Machine-learning estimates, not calculations

## rock salt magnesia, Pt interstitial migration, neutral
estimated r2SCAN results
migration barrier: 0.69 eV